Estimates, from a fitted model

Columns: ML-estimated band gap E_g [eV]; ML-estimated volume per atom [Å³]; ML-estimated static dielectric constant; ML-estimated Debye temperature θ_D [K]
K2Mn3S4 = 2.5 23.5 10.1 250
Tb3NbBiBr3O7 = 2.9 17.26 19.0 270
In2NiO3.9Se0.1 = 2.7 12.12 11.9 400
LuAgS2 = 2.6 21.7 14.4 210
Ag2SiTe2.8F0.2 = 1.0 28.4 13.0 140
tetragonal La0.98Bi0.02CuSO [P4/nmm, no. 129] = 3.0 16.99 19.0 330
Mn2SnC9.9P0.1N2O10 = 3.5 17.03 4.52 280
Dy3.6Y0.4TiSe4O4 = 0.31 18.90 26.2 280
PtSeS = 0.9 19.34 18.2 230
Sc(AgSe)3 = 0.9 21.8 18.1 190
Nd3S4I = 2.5 25.8 16.7 250
B2O4Te = 3.9 12.56 6.7 390
LiAlW2O8 = 4.1 10.64 14.1 440
YbZnSnSbAs2 = 0.40 25.2 22.6 220
Na1.7Li0.3Cr2O7 = 2.2 14.13 7.0 330
NaZrCuSe3 = 1.0 22.0 33.6 210
NbAsS3 = 1.1 21.5 16.0 250
Ba2Ni0.9Mg0.1WO6 = 3.2 13.05 17.2 410
AgRh0.95Ir0.05O2 [R-3m] = 1.7 12.62 11.7 290
Rb2TeS3 = 2.3 32.7 8.3 150
Sn0.89Al0.11S = 1.3 24.8 30.2 220
Sb2Se2.45S0.55 = 1.2 26.6 88 180
YBrO = 5.8 20.2 12.2 260
Ba3Dy1.92Er0.08P4S16 = 3.3 24.8 10.3 240